Estimated by a model fitted to DFT

Within ML-r2SCAN+rVV10, the TiAlN2 (001) [rock salt (100)]/ScGe (001) interface is found to have a work of separation of 1.62 J/m².